A fitted model's guesses (not first-principles results):

CsTl<sub>3</sub>Sn<sub>4</sub>S<sub>6</sub> [P2/c] by ML-r2SCAN+rVV10 → lattice vibrational free energy at 298 K -61 meV per atom
CaLaGa3O7 [Cmm2], La on Ca's site, in the growth that favours it most by ML-r2SCAN with HSE06 band edges (remark: further charges may be stable) → charge-state -1 formation energy (E<sub>F</sub> at the VB maximum) 5.7 eV
a-Ti–La–Hf–O (23.8 at.% Ti, 6.9 at.% La, 3.8 at.% Hf and 65.5 at.% O) by ML-r2SCAN+rVV10 (remark: a learned potential made the glass) → bond length (mean) 2.11 Å
ZnZr<sub>2</sub>Pt<sub>4</sub> [Fd-3m] by ML-r²SCAN → real part of the dielectric constant at a wavelength of 633 nm 5
a-AlSbTeSe (atomic ratio Al:Sb:Te:Se = 15:28:32:25) by ML-r2SCAN+rVV10 (remark: a learned potential made the glass) → average CN 3
Sr2ScN2 [P4/mbm] by ML-r²SCAN → volume per atom 20 Å³ per atom
lead nickel tungstate (Pb<sub>2</sub>NiWO<sub>6</sub>) [C2/m] by ML-r2SCAN+U → magnetisation μ<sub>0M</sub> 0.00 T
Mg<sub>3</sub>Cd<sub>2</sub>W<sub>5</sub>O<sub>15</sub> [Cmcm] by ML-r²SCAN → band-gap shift per unit pressure -1 meV/GPa
Ra<sub>3</sub>Sc<sub>2</sub>S<sub>6</sub> [I4/mmm] by ML-r2SCAN shifted to the HSE06 gap → long-wavelength refractive-index anisotropy 0.06
Y<sub>3</sub>Ta<sub>4</sub>Zn<sub>4</sub>SiB<sub>10</sub> [Pm] by ML-r²SCAN → universal anisotropy 0.3
Fm-3m MgS(100) on F-43m TiCoSb(110) by ML-r2SCAN+rVV10 → shortest distance across the interface 2.4 Å
ThSiS<sub>4</sub> [I4<sub>1</sub>/a] by ML-GW (G₀W₀@r2SCAN) → predicted direct band gap with SOC 3.7 eV
SrAgSeCl [I-4m2] by ML-r²SCAN → ω<sub>LO</sub>,max 227 cm-1
ScAlAs2 [P-4m2] by ML-r2SCAN+rVV10 → average phonon wavenumber 203 cm-1
V<sub>4</sub>Rh<sub>2</sub>Pd<sub>3</sub> [C2/m] by ML-r²SCAN → lowest plasma frequency ω<sub>p</sub> 1.9 eV
La<sub>7</sub>Zr<sub>8</sub>Cu<sub>14</sub>Si<sub>14</sub>Ge<sub>8</sub> [I4mm] by ML-r²SCAN → Poisson's ratio (μ) 0.24
La<sub>2</sub>Si<sub>3</sub>O<sub>9</sub> [P-1] by ML-r²SCAN → ω<sub>LO</sub>,max 1116 cm-1
Sc<sub>3</sub>Ru<sub>2</sub>RhGa<sub>3</sub> [P-62m] by ML-r²SCAN → hydrostatic bulk modulus 132 GPa
Ba<sub>3</sub>Au<sub>2</sub>Co<sub>7</sub> [Cmmm] by ML-r²SCAN → absorptive part of the interband relative permittivity at 1.5 eV 21
Co<sub>4</sub>Tc<sub>7</sub>Ir<sub>12</sub>Ru [P31m] by ML-r²SCAN → absorptive part of the interband relative permittivity at 1.25 eV 61
ScTiCoRh [P4mm] by ML-r²SCAN → reflectance at 650 nm 48 %
Zr<sub>6</sub>Co<sub>15</sub>Pd<sub>17</sub>Pt [P3] by ML-r²SCAN → predicted band-gap energy (incl. SOC) 0.0 eV
P-4m2 Si3Ge(112) [diamond structure (110)] on P21/m ZrS3(001) by ML-r2SCAN+rVV10 → interfacial dipole shift -0.1 eV
La3MoO2 [Fddd] by ML-r²SCAN → absorptive part of the interband relative permittivity at 1.5 eV 16